CaB2S3O13 (P2_1/m) by ML-r2SCAN meta-GGA -> elastic constant (C12) 24 GPa
In4V5Sn (P4/mmm) by ML-r2SCAN meta-GGA -> elastic constant (C12) 42 GPa
SmBeFeB2O8 (P21/c) by ML-r2SCAN+U -> elastic constant (C12) 115 GPa
Ba2CrSiNi4Ge2 (Pmm2) by ML-r2SCAN meta-GGA -> elastic constant (C12) 36 GPa
Zn2V5Al (Immm) by ML-r2SCAN meta-GGA -> elastic constant (C12) 85 GPa
MgVAlIr (F-43m) by ML-r2SCAN meta-GGA -> elastic constant (C12) 127 GPa
ErAu2Al2 (P4/nmm) by ML-r2SCAN meta-GGA -> elastic constant (C12) 76 GPa
MgCo2PtN (P4/mmm) by ML-r2SCAN meta-GGA -> elastic constant (C12) 124 GPa
chalcopyrite ZnSiSb2 by ML-r2SCAN+rVV10 -> elastic constant (C12) 43 GPa
TbNiSn (P-62m) by ML-r2SCAN meta-GGA -> elastic constant (C12) 54 GPa
Zr7N8 (Cmcm) by ML-r2SCAN meta-GGA -> elastic constant (C12) 136 GPa
TlAg3Se2 (C2/m) by ML-r2SCAN meta-GGA -> elastic constant (C12) 31 GPa
VAgSb (P4/nmm) by ML-r2SCAN meta-GGA -> elastic constant (C12) 54 GPa
Y3Sn7 (Cmmm) by ML-r2SCAN meta-GGA -> elastic constant (C12) 42 GPa
La2Si7Pt15 (I-43m) by ML-r2SCAN meta-GGA -> elastic constant (C12) 167 GPa
NiH64 (R-3m) by ML-r2SCAN meta-GGA -> elastic constant (C12) 10 GPa